Surrogate-model predictions

compound, theory, work of separation [J/m2]
film of orthorhombic SrHfO3(101) on monoclinic Al2O3(100), surrogate r²SCAN+rVV10, 1.82
P63/mmc Zr3Al3C5(0001) on P41212 Ti5Si4(100), surrogate r²SCAN+rVV10, 2.64